Machine-learning estimates for real and hypothetical materials (not simulated directly)

formula	space group	system	theory	energy of filled surface states above the top of the valence band [eV]
LaScTeO6	P-31c	(10-10) surface	ML-DFT-r2SCAN	0.433
potassium neodymium tungstate	C2/m, monoclinic	(111̄)-oriented surface	ML-DFT-r2SCAN	0.268
NaSbSe4	Pbcn	(310) surface	ML-DFT-r2SCAN	0.147
SnF4	I41/amd	(101) surface	ML-DFT-r2SCAN	0.216
MgZnO₂	Pna2₁, orthorhombic	(100)-oriented surface	ML-DFT-r2SCAN	0.358
TlIn(SbO₄)₂	P3̄m1, trigonal	(011̄4)-oriented surface	ML-DFT-r2SCAN	0.514
K2Ti(NH2)6	R-3	(0001) surface	ML-DFT-r2SCAN	0.156
SrMgO₂	Pnma, orthorhombic	(101)-oriented surface	ML-DFT-r2SCAN	0.285
BaAg₂S₂	P3̄m1, trigonal	(0001)-oriented surface	ML-r²SCAN+rVV10	0.233
LiLu3MnP6O21	Cmcm	(130) surface	ML-r²SCAN+U	0.532
Cs2Sb2Gd2O7	Pmna	(101) surface	ML-DFT-r2SCAN	0.331
sodium niobate	R3̄, rhombohedral	(101̄7)-oriented surface	ML-DFT-r2SCAN	0.278
Ti3Ag4Sb4	I-42m	(101) surface	ML-DFT-r2SCAN	0.183
BaHfOF5	C2/m	(20-3) surface	ML-DFT-r2SCAN	0.362
SrSnHfO₅	C2/c, monoclinic	(100)-oriented surface	ML-DFT-r2SCAN	0.452
NiAu₂F₈	P2₁/c, monoclinic	(001)-oriented surface	ML-r²SCAN+U	0.75
Sr₅Ca₅Se₂S₈	P4/nnc, tetragonal	(110)-oriented surface	ML-DFT-r2SCAN	0.214
barium magnesium fluoride	Pnma, orthorhombic	(100)-oriented surface	ML-DFT-r2SCAN	0.373
GaVO4	Cmcm	(100) surface	ML-r²SCAN+U	0.394
Sr₃Cr₂O₈	C2, monoclinic	(001)-oriented surface	ML-r²SCAN+U	0.201
Sr₃YRu₂O₉	P6₃/mmc, hexagonal	(101̄0)-oriented surface	ML-DFT-r2SCAN	0.234
CaAlCl₅	C2/c, monoclinic	(102̄)-oriented surface	ML-DFT-r2SCAN	0.397
palladium(II) chloride	Pnma, orthorhombic	(110)-oriented surface	ML-r²SCAN+rVV10	0.159
MgCdGe₂As₄	I4̄, tetragonal	(001)-oriented surface	ML-DFT-r2SCAN	0.159
FeVO4	C2/c	(11-1) surface	ML-DFT-r2SCAN	0.265
Ca2Sc2O5	Pnma	(101) surface	ML-DFT-r2SCAN	0.268
strontium selenate	Cmce, orthorhombic	(010)-oriented surface	ML-DFT-r2SCAN	0.217
sodium yttrium oxide	I4₁/amd, tetragonal	(101)-oriented surface	ML-DFT-r2SCAN	0.293
defect chalcopyrite mercury indium selenide	-	(112)-oriented surface	ML-r²SCAN+rVV10	0.303
NiO2	I4/mmm	(110) surface	ML-DFT-r2SCAN	0.260
CsK₃Cr₂₀S₃₂	P6₃/m, hexagonal	(101̄0)-oriented surface	ML-DFT-r2SCAN	0.342
CsFeBr4	Pnma	(001) surface	ML-r²SCAN+U+rVV10	0.160